A (100) slab of orthorhombic Ca4TiO6 (Pbam, no. 55) (from the bulk band edges) was studied in ML-DFT-r2SCAN, where its ionization energy equals 4.78 eV.

A (110) slab of cubic Co2MgAu (Fm-3m, no. 225) was studied in ML-RPBE, where its *CO adsorption energy ΔE from RPBE equals -1.47 eV.

the ZrRh3/AlSb (110) metal-semiconductor junction was studied in ML-DFT-r2SCAN, where its interface energy E_int equals 0.01 J/m^2.

Within ML-DFT-r2SCAN, the (Cu_Au + Au_Cu) defect complex in tetragonal Zr2Cu2Au (P42/mnm, no. 136) (charge: 0) is found to have an E_f (close antisite pair) of 0.77 eV.